Estimated by a model fitted to DFT

formula; method; remark; work per unit area to separate the interface into two free surfaces [J m⁻²]
ZrB2(0001) (P6/mmm) on top of HfMo2(111) (Fd-3m); ML-r2SCAN+rVV10; -; 8.12
Fm-3m Co2FeSi(111) on Pmmn RuB2(100); ML-r2SCAN+rVV10; -; 4.51
Pnma Pt2Ge3(001) on P63mc InN(10-10); ML-r2SCAN+rVV10; this method failed a lab check: work of separation; 2.39
R-3m SrSn2As2(0001) on Im-3m Ta(110); ML-r2SCAN+rVV10; -; 1.72
Pm-3n V3Sb(110) on Cmmm Nb5B6(010); ML-r2SCAN+rVV10; -; 5.08
R-3 ZnSnF6(01-12) on P3121 GaPO4(10-10); ML-r2SCAN+rVV10; -; 0.91
Co(111) (Fm-3m) on top of HfO2(10-1) (P21/c); ML-r2SCAN+rVV10; this method failed a lab check: work of separation; 1.69
Pa-3 PdSb2(100) on Fm-3m LaSb(100); ML-r2SCAN+rVV10; -; 1.18